Estimates for ideal, clean interfaces

Cmcm CaAg(111) on Pm-3m YAg(110) | ML-r2SCAN+rVV10 | work of separation: 1.6 J/m²
SnO<sub>2</sub>(110)/Sr(111) interface | ML-r2SCAN+rVV10 (remark: this method failed a lab check: a work of adhesion's change between two substrates) | work of separation: 2.5 J/m²